Estimates, from a fitted model

ML-estimated highest zone-center phonon frequency [cm-1]
Sn2AlPO8 1100
CuKBr3 (I4/mmm) 220
Pt2RePr2O7 690
AgTi2K 320
AsH6N2F5 2600
MnSe2Cl 290
Ba3InFe3O9 680
SrAs2Se4 270
Ge2H2O3 2100
NaP(SiO3)2 1200
Ca0.8Sr0.2CuO2 600
TiGa2 280
Ba2CuMoO6 800
N2H8AgCoF6 2500
Sb2PdS4O12 1100
CoLi2SiO4 970
NbLaCa2O6 750
Ta2VLaO9 990
Br1.7Cl0.3 380
Na4ZnP2 390
InSb0.41Bi0.59 140
As8O9 750
FeSbS3 370
Cd2As0.48P1.52O7 1200
V2BaSr3O9 890
K3ZrScMo2O11 940
Zn2Ba9Ge4O7 480
Pd0.8Pt0.2Br2 270
Li3CN2 1800
KP4Cl11 (Pmma) 500
WScN3 910
Cd2ZnRbF7 530